Machine-learning estimates, not calculations

[ML-estimated HSE06] MgO [Fm-3m], Ni on Mg's site next to interstitial F (remark: shallow levels aren't counted): (2+/+) charge transition level below the CBM = 6.43 eV
[estimated HSE06] wurtzite gallium(III) nitride, Si atom occupying a N lattice site paired with an Al atom occupying a Ga lattice site (remark: shallow levels aren't counted): (3+/+) charge transition level below the CBM = 2.74 eV